# ML estimates for possibly hypothetical materials (not first-principles results)

Formula, Space group, Method, States at the Fermi level [per eV per atom]
Ra2YIrO6, Fm-3m, ML-r²SCAN, 0.30
Hf16Zr21P16Pd3, Pmn21, ML-r²SCAN, 0.53
WSr₄P₄, P4₂/nmc, ML-r²SCAN+rVV10, 0.15
FeMg₂, Cmcm, ML-r²SCAN, 0.44
Tm₂ScSr₃As₆, C2/m, ML-r²SCAN+rVV10, 0.45
NbTi₅N₂, I4/mmm, ML-r²SCAN, 0.63
Sn₂Br₄Sc, C2/m, ML-r²SCAN, 0.22
IrTa₂Ti₂, I4/mmm, ML-r²SCAN, 0.9
MgZrPt, P4/nmm, ML-r²SCAN, 0.61
ordered Sr₀.₅Ca₁.₅Y₇, P4̄m2, ML-r²SCAN, 0.8
In2V3Ni, R-3m, ML-r²SCAN, 0.61
Sn₃PtPd₄Ca₂, P4̄m2, ML-r²SCAN, 0.52
CuPt₂PdSc₄, R3̄m, ML-r²SCAN, 0.57
Li₅Mg₄, Immm, ML-r²SCAN, 0.33
AuPt₂₃Pd₂₈Mg₁₄, C2/m, ML-r²SCAN, 0.8
Ga₃Mn₄Mo₂C₃, C2/c, ML-r²SCAN, 0.40
Ge₄CuZn₃, P4/mmm, ML-r²SCAN, 0.32
Ba4InGe3, Pmm2, ML-r²SCAN, 0.31
InPa₇S₅, Cmcm, ML-r²SCAN, 0.8
Pd₅PtW₂, I4₁md, ML-r²SCAN, 0.8
YBaSi₂, Amm2, ML-r²SCAN, 0.49
Sc13Ti3, Amm2, ML-r²SCAN, 0.8
PtRh₂Ni, P4mm, ML-r²SCAN, 1.2
Ru₃Co₃Nb₂, Pmmm, ML-r²SCAN, 0.8
Ti₇B₅S₄, P6̄, ML-r²SCAN, 0.24
In₃Ga₂MgHfY₂, Amm2, ML-r²SCAN, 0.43
Y4Zr4CoSiTe6, R3m, ML-r²SCAN+rVV10, 0.37
SrAu2Mg2, I4/mmm, ML-r²SCAN, 0.44
HfTi₈SiBi₆, Pm, ML-r²SCAN, 0.63
Ga₄V₃Sc₆Ge₅, Cm, ML-r²SCAN, 0.41
Ba2AlIn, Amm2, ML-r²SCAN, 0.7
PtIrMnMg, I4̄m2, ML-r²SCAN, 0.43